According to ML-hybrid DFT (HSE06), Tl₁₂P₄N₂O₂₁ (space group Pc) (remark: without LO-TO splitting) has a highest-frequency Γ mode without LO–TO splitting of 1277 cm^-1.
According to ML-DFT (r2SCAN), AcSi₇P₁₀ (space group P1) has a heat of formation of -0.34 eV per atom.
According to ML-r2SCAN+rVV10, from the Fermi surface, YIr2Si2 (space group I4/mmm) has an average plasma frequency of 4.51 eV.
According to ML-r2SCAN+rVV10 with HSE06 band edges, a hexagonal MoSe₂(0001)/monoclinic LaNbO₄(221̄) heterostructure has a valence band offset ΔE_v (positive if lower in LaNbO₄) of 2.35 eV.
At the ML-DFT (r2SCAN) level, Sc₃HfOs₄ (space group Im3̄m) shows a heat of formation of -0.49 eV per atom.
At the ML-DFT (r2SCAN) level, HfF4 (space group C2/c) shows a m_e* of 1.87 m0.
According to ML-r2SCAN+U, CaLa₁₅Ti₁₅SiO₄₈ (space group P1) has a G of 72 GPa.
At the ML-r2SCAN+D3 level, Ge–Se–S glass (15 at.% Ge, 27 at.% Se and 58 at.% S) (remark: a learned potential made the glass) shows a formation energy of -0.06 eV per atom.
At the ML-DFT (r2SCAN) level, MnSi on AlGaN2(000-1) shows an interface energy of 2.37 J m⁻².
At the ML-DFT (r2SCAN) level, NbV4Tc3 (space group Im-3m) shows a bulk modulus of 253 GPa.
According to ML-r2SCAN with HSE06's shift, In₀.₃₆Mg₀.₃₃Sn₀.₁₆W₀.₁₅Ox glass (remark: a learned potential made the glass; this method failed a lab check) has an estimated E_g (Tauc) of 3.55 eV.
At the ML-r2SCAN+rVV10 level, KScGeSe₃ (space group P2₁/m) shows a G of 20.3 GPa.
At the ML-DFT (r2SCAN) level, Y3Te2Ga (space group P-3m1) shows an intrinsic resistivity at 300 K of 43.7 μΩ cm.
At the ML-DFT (r2SCAN) level, Sc2ClF5 (space group P4/mbm) shows a high-frequency dielectric constant ε_∞ (r2SCAN) of 2.48.
At the ML-r2SCAN+rVV10 level, orthorhombic AgCu₂PS₄(010) on top of hexagonal SrPd₅(101̄0) (remark: this method failed a lab check) shows a W_sep of 1.77 J m⁻².
At the ML-DFT (PBEsol) level, Ba₄Mn₃Fe₄RhPb₁₂ (space group Pmc2₁) shows a G of 23.4 GPa.